## amorphous SiO2/HfO2 with an oxide layer of 50% Be and 50% W
ML-r²SCAN results
remark: a learned potential made the glass; this method failed a lab check; the HfO2 is largely crystalline
threshold shift: 0.010 V